Estimates, from a fitted model

Columns: ML-estimated band gap [eV]; ML-estimated thermal conductivity [W m⁻¹ K⁻¹]; ML-estimated shear modulus μ [gigapascals]
GdAs2Tl3Se8, 1.3, 0.440, 12.4
Dy4CuSbSe6, 1.3, 0.98, 31.1
GaSe0.24Te0.76, 1.5, 5.3, 16.8
LiIn0.8Cr0.2S2, 2.1, 1.60, 24.9
La2AlBrO4, 5.6, 3.33, 43.3
Na9Eu13S24, 1.7, 2.19, 22.8
Cd0.86Hg0.14Se, 1.2, 1.74, 15.8
RbYTe3O8, 3.5, 1.20, 20.6
RbH6BrO5, 5.0, 0.77, 8.8
Rb2PdCl0.4I5.6, 1.1, 0.57, 5.3
BaK2SnS4, 3.3, 1.13, 12.9
CsLaSe2, 3.2, 1.46, 18.6
TlYb(PS3)2, 1.9, 1.23, 13.4
Cu1.92Zn0.931Cd0.049Ge0.18Si0.85Se4, 2.0, 1.69, 28.3
MgCaP2O7, 7.9, 2.64, 51
B4H2O7, 7.3, 3.85, 30.2
Li3Ta2SbSe11, 1.4, 0.87, 13.5
Ba4O15Ta2Tb4, 4.3, 1.70, 69
Ca2BrP, 2.6, 2.72, 26.3
CsCeLiS3 (Cmcm), 2.3, 1.16, 15.4
Zn0.96Ca0.04O, 3.3, 14.6, 41.0
Sm2MgSe4, 2.3, 1.88, 20.7
MgFe12(H5O12)2, 2.2, 6.2, 62
La0.98Tm0.02BO3, 6.4, 3.15, 49.8